Estimates, from a fitted model

For each compound: ML-estimated Debye temperature [kelvins]; ML-estimated rigidity modulus [GPa]
PtF2 (Pnnm): 221 23
Ni4Sb9.66Sn2.34: 237 40
TiNaKO3: 430 31
VNbTiTaHf: 224 43
Zn5Rb18P6O30: 261 17
FeYbBaO4: 369 53
Cr6Al6Lu: 500 79
SrCu2SnSe4: 218 20
Ca1.9Al0.1ZnP2: 386 37
Tl4GeO3: 142 13
CaSc4As12: 317 44
FeNb2Mo: 417 90
Nb4C5: 738 190
BaTaS2: 245 35
AuAlYb: 206 34
Bi5NiLa: 152 20